# Values estimated by a neural network for known or invented materials

According to ML-r2SCAN meta-GGA, a (101)-oriented surface of orthorhombic palladium ditelluride (Pnnm, #58) has a surface energy σ of 0.31 J/m².
According to ML-r2SCAN+rVV10, CuPd(110) on KBr(110) (rock salt structure) (remark: this method failed a lab check) has an ideal work of separation (W_sep) of 0.61 J/m².
At the ML-r2SCAN+rVV10 with HSE06 band edges level, P2_1/c La2SiO5 (100) on a P4_2/nmc HfO2 (001) substrate shows a barrier height for holes going from La2SiO5 to HfO2 of 0.95 eV.
According to ML-r2SCAN+U, Rb2Mn2Cu2Mo3O15 (C2/c) has an average electron effective mass of 14.5 mₑ.
At the ML-HSE06 + spin-orbit coupling level, the In0.1875Al0.4375Ga0.375As/In0.4375Al0.5Ga0.0625As heterojunction, coherently strained to (001)-oriented In0.375Al0.625As (remark: this method failed a lab check) shows a barrier height for electrons going from In0.1875Al0.4375Ga0.375As to In0.4375Al0.5Ga0.0625As of -0.05 eV.
At the ML-r2SCAN meta-GGA level, rhombohedral LiSc15C8 (R-3m, #166) shows a modulus of elasticity in shear of 35.6 GPa.
According to ML-r2SCAN meta-GGA, a (20-21)-oriented surface of hexagonal Lu3Ga (P6_3/mmc, #194) has a WF of 3.47 eV.
At the ML-r2SCAN with HSE06 band edges level, Er5Si3 on β-Ga2O3(100) (remark: this method failed a lab check; 4f levels left out) shows an electron barrier height of 0.02 eV.